# Output of a DFT surrogate for possibly hypothetical materials

ML-DFT-r2SCAN predicts that Pr2YInO6 [P-1] has an optical permittivity ε_opt of 4.24.
ML-DFT-r2SCAN gives CaZn2B9As8P3 [P1] an optical permittivity ε_opt of 10.9.
ML-DFT-HSE06 gives TlSr2ScO5 [Ima2] an optical permittivity ε_opt of 4.04.
ML-DFT-r2SCAN predicts that CaS3O10 [P21/c] has an optical permittivity ε_opt of 2.38.